Q: What does ML-r2SCAN+rVV10 give for tetragonal LaAl3Te6 [P4/ncc]?
A: The effective hole mass is 0.79 m_0.

Task: estimate the ML-r²SCAN result for amorphous Si78Mg13Ta9 oxide (remark: a learned potential made the glass).
Answer: predicted bandgap energy with band tails included 3.98 eV

Q: What does ML-r²SCAN give for a hexagonal Li2WN2(0001) slab [P6_3/mmc]?
A: The ionization energy is 2.36 eV.

Q: What does ML-PBEsol give for an orthorhombic Y3P2S(110) slab [Immm]?
A: The work function φ is 2.91 eV.

Q: What does ML-r²SCAN give for orthorhombic TiRhSi2 [Cmcm]?
A: The predicted energy band gap is 0.00 eV.

Q: What does ML-r2SCAN+D3 give for amorphous P–Te–Se (19 at.% P, 28 at.% Te and 53 at.% Se) (remark: a learned potential made the glass)?
A: The predicted band gap E_g excluding band-tail states is 1.19 eV.

Task: estimate the ML-r2SCAN+rVV10 result for Na6NI4 [P4/mnc].
Answer: effective hole mass 8.7 m_0

Task: estimate the ML-r²SCAN result for tetragonal Y2HfMoO8 [I-4].
Answer: m_e* 3.6 m_0

Q: What does ML-r2SCAN+rVV10 give for an orthorhombic RaV2O6(100) slab [Pbam]?
A: The surface energy per unit area is 0.60 J/m².

Task: estimate the ML-r²SCAN result for a neutral vacancy on the strontium sublattice in rhombohedral SrCaF4 [R-3m] (Sr-rich growth conditions).
Answer: formation energy E_f 14.80 eV

Task: estimate the ML-r2SCAN with HSE06 band edges result for a TiZn3/Si(001) stack, with Se segregation (remark: this method failed a lab check).
Answer: electron Schottky barrier 0.27 eV

Task: estimate the ML-r2SCAN with HSE06 band edges result for a HfPt3/ZnS(001) stack (remark: this method failed a lab check).
Answer: electron Schottky barrier 1.28 eV

Q: What does ML-r2SCAN with HSE06's shift give for amorphous HfSiZrOx (Hf:Si:Zr = 55:30:15) (remark: a learned potential made the glass; this method failed a lab check)?
A: The predicted Tauc band gap is 5.57 eV.

Task: estimate the ML-r²SCAN result for cubic BaPtGa [P2_13].
Answer: shear modulus 11.1 GPa

Task: estimate the ML-r2SCAN+rVV10 result for Al3Sc(111) on CaTiO3(100) (orthorhombic perovskite structure) (remark: this method failed a lab check).
Answer: interfacial cleavage energy 1.34 J/m²

Q: What does ML-r2SCAN+rVV10 give for ML phosphorene/CoSi2(111)?
A: The work of adhesion W_adh for rigid separation is 1.28 J/m².

Task: estimate the ML-r²SCAN result for orthorhombic Na6ReTc2N9 [Pmma].
Answer: m_e* 2.31 m_0

Q: What does ML-r2SCAN with HSE06 band edges give for an IrSn2/ZnO(10-10) stack (remark: this method failed a lab check)?
A: The electron Schottky barrier is 0.04 eV.

Task: estimate the ML-r2SCAN+rVV10 result for amorphous Hf0.54Zr0.2Ta0.13Ti0.13Ox (remark: a learned potential made the glass).
Answer: formation energy relative to the pure elements -3.56 eV/atom

Task: estimate the ML-HSE06 + spin-orbit coupling result for the junction between AlP0.4375As0.5625 and Al0.5Ga0.5As0.75P0.25, pseudomorphic on GaAs(001) (remark: this method failed a lab check).
Answer: ΔE_v (AlAs0.5625P0.4375 relative to Al0.5Ga0.5As0.75P0.25) -0.36 eV

Task: estimate the ML model of a dielectric-dependent hybrid + spin-orbit coupling result for β-In0.25Ga1.75O3/β-AlIn0.5Ga0.5O3 on β-Al1.5In0.5O3(−201) (remark: this method failed a lab check).
Answer: ΔE_v (β-In0.25Ga1.75O3 relative to β-AlIn0.5Ga0.5O3) -0.09 eV

Task: estimate the ML-HSE06 + spin-orbit coupling result for Si0.5Ge0.5/Si0.125Ge0.875 on Si0.46875Ge0.53125(110) (remark: this method failed a lab check).
Answer: ΔE_c (Si0.125Ge0.875 relative to Si0.5Ge0.5) 0.11 eV

Task: estimate the ML-r²SCAN result for hexagonal MgNi3Si8 [P6/mmm].
Answer: free-carrier plasma frequency 4.96 eV

Task: estimate the ML model of the study of adsorption in HSE06 (starting from r2SCAN's structures) result for the (110) surface of Zr4Ge3O [F-43m].
Answer: ΔE_ads(OH) at the HSE06 level -2.02 eV